Rough figures, taken from calculations and perturbed at random

The Al_Si-Ge_Si pair in 4H-SiC was studied in approximate HSE06, where its binding energy in the neutral charge state equals 0.01 eV.
F at a site normally held by O as a nearest neighbour of an extra H atom between lattice sites in HfZrO4 (Pc) (an ordered alloy) was studied in approximate HSE06, where its transition level above valence band (0/-2) equals 4.75 eV.
One Sn atom in place of a host C atom next to Si occupying one C site in diamond was studied in approximate HSE06, where its fixed-charge binding energy (q = +2) equals -0.9 eV.
The +2 state of Ni interstitial in monoclinic HfO2 was studied in approximate r2SCAN (remark: At the highest saddle the closed shell isn't the lowest electronic state; If the spin changes on the way, to 2 unpaired electrons, the barrier in r2SCAN could be as low as 3.27 eV; If the spin changes on the way, to 2 unpaired electrons, the barrier in HSE06 could be as low as 3.10 eV), where its diffusion barrier (within the (1 0 0) plane) equals 4.2 eV.
The Be_Ga-C_O complex in β-Ga2O3 was studied in approximate HSE06, where its binding energy of the -1 complex equals -1.15 eV.
Substitutional Y on the Al sublattice in alpha-Al2O3 (R-3c) was studied in approximate HSE06, where its thermodynamic charge transition level (+1/0) from the valence band equals 0.67 eV.
Within approximate HSE06, S substituting for Si next to a vacant Si site in silicon (remark: at or just beyond a band edge in HSE06) is found to have a location of ε(+2/+1) above the valence band edge of -0.93 eV.
The Ti_Al substitutional defect and one S atom in place of a host N atom side by side in wurtzite AlN was studied in approximate HSE06 (remark: at or just beyond a band edge in HSE06), where its 0/-1 ionization level above the VBM equals 5.85 eV.
Within approximate HSE06, a single Te atom replacing As and the H interstitial side by side in zinc-blende GaAs is found to have an energy lowering upon pairing, Te_As(+1) + H_i(-1) → Te_As–H_i(0) of 0.81 eV.
One B atom in place of a host Si atom paired with Ge substituting for Si at nearest-neighbour distance in β-Si3N4 was studied in approximate HSE06 (remark: some electrons of B_Si–Ge_Si(-3) may be the host's own), where its complex binding energy for total charge -3 equals -0.64 eV.
F at an interstitial site with Zn substituting for In as its nearest neighbour in bixbyite In2O3 (Ia-3) was studied in approximate HSE06 (remark: Zn_In–F_i can rearrange into a lower defect), where its -1/-2 thermodynamic level (from VBM) equals 2.01 eV.
Within approximate HSE06, a nearest-neighbor pair of Sb substituting for Ge and As substituting for Ge in Ge-I is found to have a transition level for +2/0 relative to the VBM of 0.45 eV.
An Ag atom occupying a Zn site next to Na on the Zn site in wurtzite ZnO was studied in approximate HSE06 (remark: a level of Na_Zn may be missing), where its complex binding energy for total charge -2 equals -0.34 eV.